{"formula": "Ho3Cu3Bi4", "sg": "I-43d", "xc": "ML-DFT (r2SCAN)", "electron effective mass m* [mₑ]": 0.26}
{"formula": "K3Re2NCl10", "sg": "I-4c2", "xc": "ML-r2SCAN+rVV10", "electron effective mass m* [mₑ]": 6}
{"formula": "Cs3Sm15Zn3Ge2Te29", "sg": "P-1", "xc": "ML-r2SCAN+rVV10", "electron effective mass m* [mₑ]": 0.8}
{"formula": "AcNiSbMo2RuO13", "sg": "P-1", "xc": "ML-r2SCAN+U", "electron effective mass m* [mₑ]": 11}